Learned estimates of DFT results for known or invented materials (not calculations).

BaSr2Ca2LaIn12Ni6 [R-3] by ML-r2SCAN -> R at λ = 550 nm 56.0 %
HfC10N2H10Cl6 [P-1] by ML-r2SCAN+rVV10 -> longitudinal acoustic velocity 3.02 km/s
PdLa2MgO6 [R3] by ML-r2SCAN -> hole effective mass including the polaron correction 6.9 m0
W3TeSe5 [R3m] by ML-r2SCAN+rVV10 shifted to the HSE06 gap -> constringence 7.7
Ti5Ta3CaN6 [Amm2] by ML-r2SCAN -> interband imaginary permittivity ε″ at 0.5 eV 42.6
Ti3Ni6Te7Pd5 [P1] by ML-r2SCAN -> R at λ = 550 nm 49.9 %
Ca3Si2O9H4 [P63cm] by ML-r2SCAN+rVV10 -> vibrational Helmholtz energy A_vib at 298 K 110 meV per atom
Au2NbMg6 [P-62m] by ML-r2SCAN -> longitudinal acoustic velocity 4.35 km/s